ML-DFT (r2SCAN) gives LiMg<sub>5</sub> [P6/mmm] a bulk resistivity at room temperature of 7.6 μΩ·cm. ML-DFT (r2SCAN) gives amorphous Fe<sub>0.84</sub>Zr<sub>0.08</sub>Mn<sub>0.04</sub>Si<sub>0.04</sub> (remark: a learned potential made the glass; the modulus is about 15% above a fully relaxed glass's) a tensile modulus of 135 GPa. ML-DFT (r2SCAN) predicts that glassy SiO2-La2O3-SrO (molar ratio 58.3:19:22.6) (remark: a learned potential made the glass) has an energy of formation of -3.31 eV/atom. an ML model of a dielectric-dependent hybrid+SOC gives KNbO<sub>3</sub>/SrHf<sub>x</sub>Ti<sub>1−x</sub>O<sub>3</sub> (x = 0.25), pseudomorphic on SrSn<sub>0.5</sub>Ti<sub>0.5</sub>O<sub>3</sub>(001) (remark: this method failed a lab check) a CBM of SrHf<sub>0.25</sub>Ti<sub>0.75</sub>O<sub>3</sub> relative to KNbO<sub>3</sub> of 0.72 eV. ML-r2SCAN+rVV10 with HSE06 band edges predicts that a LiB<sub>3</sub>O<sub>5</sub>(100)/PbSe(100) heterostructure has a VBM of LiB<sub>3</sub>O<sub>5</sub> relative to PbSe of -5.10 eV. ML-DFT (r2SCAN) gives a (100) slab of Mg<sub>6</sub>GeN<sub>2</sub>Se [Fm-3m] an ionisation energy of 3.75 eV. ML-r2SCAN+rVV10 predicts that C<sub>15</sub>H<sub>15</sub>FN<sub>2</sub>OS [Cc] has a hole effective mass of 11.5 m_0. ML-DFT (r2SCAN) gives CrThRh<sub>2</sub> [P4/mmm] a heat of formation of -0.54 eV/atom. ML-r2SCAN+rVV10 gives Sc<sub>2</sub>S<sub>5</sub> [Cc] an estimated E<sub>gap</sub> of 1.27 eV. ML-r2SCAN+rVV10 with HSE06 band edges gives sulfur-site arsenic in GeS<sub>2</sub> (germanium disulfide) [P4<sub>2</sub>/nmc] (remark: further charges may be stable) an ε(0/1−) − E<sub>v</sub> of 1.57 eV. ML-HSE06 with spin-orbit coupling where it matters, over all directions predicts that FeScGaAlN<sub>4</sub> [R3] has a CBM effective mass of 5.2 m_0. ML-r2SCAN+rVV10 with HSE06 band edges gives oxygen-site nitrogen in SnHPO<sub>4</sub> (tin(II) hydrogen phosphate) [P2<sub>1</sub>/c] (remark: further charges may be stable) an ε(0/1−) − E<sub>v</sub> of 1.03 eV.